La$_7$Cd$_3$FeGe$_7$ (space group #127) by ML-DFT-r2SCAN => intrinsic resistivity at 300 K 157 μΩ·cm
ZrTiO$_2$ (space group #174) by ML-DFT-PBEsol => intrinsic resistivity at 300 K 43.0 μΩ·cm
Ti$_3$MnNiW$_2$ (space group #123) by ML-DFT-PBEsol => intrinsic resistivity at 300 K 25.1 μΩ·cm
antiperovskite Ni$_3$CdN by ML-DFT-r2SCAN => intrinsic resistivity at 300 K 40.4 μΩ·cm
NiTa$_3$N$_2$ (space group #187) by ML-DFT-r2SCAN => intrinsic resistivity at 300 K 52 μΩ·cm
Co$_2$Si (space group #164) by ML-DFT-PBEsol => intrinsic resistivity at 300 K 11.2 μΩ·cm
Sc$_4$Pd$_3$Ge (space group #166) by ML-DFT-r2SCAN => intrinsic resistivity at 300 K 38.2 μΩ·cm
HoRuAl$_3$ (space group #221) by ML-DFT-r2SCAN => intrinsic resistivity at 300 K 28.3 μΩ·cm
La3Rh7B2 (space group R3m) by ML-DFT-PBEsol => intrinsic resistivity at 300 K 47 μΩ·cm
CsIr$_2$As$_2$ (space group #139) by ML-DFT-PBEsol => intrinsic resistivity at 300 K 28.0 μΩ·cm
Sc2Ru4Ga3 (space group C2/m) by ML-DFT-r2SCAN => intrinsic resistivity at 300 K 56 μΩ·cm
Sr$_2$Pt$_2$Zn (space group #71) by ML-DFT-r2SCAN => intrinsic resistivity at 300 K 15.3 μΩ·cm
Ga3Ag3Te8Au6Se4 (space group I-42m) by ML-DFT-r2SCAN => intrinsic resistivity at 300 K 96 μΩ·cm
HfTi$_3$N$_4$ (space group #221) by ML-DFT-PBEsol => intrinsic resistivity at 300 K 16.6 μΩ·cm
Mn$_3$IrCu$_2$ (space group #12) by ML-DFT-r2SCAN => intrinsic resistivity at 300 K 36.0 μΩ·cm
TaS (space group #11) by ML-PBEsol with spin–orbit coupling => intrinsic resistivity at 300 K 57 μΩ·cm
Ir$_6$Ge (space group #123) by ML-DFT-PBEsol => intrinsic resistivity at 300 K 22.4 μΩ·cm
Nb$_2$VCo$_3$ (space group #194) by ML-DFT-r2SCAN => intrinsic resistivity at 300 K 82 μΩ·cm
Zn$_5$CN$_2$ (space group #115) by ML-DFT-r2SCAN => intrinsic resistivity at 300 K 43.5 μΩ·cm
Sc$_2$C (space group #162) by ML-DFT-PBEsol => intrinsic resistivity at 300 K 54 μΩ·cm
Th$_5$Rh$_2$ (space group #15) by ML-DFT-PBEsol => intrinsic resistivity at 300 K 144 μΩ·cm
ZnIrAu$_{10}$ (space group #2) by ML-DFT-r2SCAN => intrinsic resistivity at 300 K 12.2 μΩ·cm
MgHf$_4$O$_5$ (space group #204) by ML-DFT-PBEsol => intrinsic resistivity at 300 K 40.7 μΩ·cm
CaNi$_3$As$_2$ (space group #66) by ML-DFT-r2SCAN => intrinsic resistivity at 300 K 42.8 μΩ·cm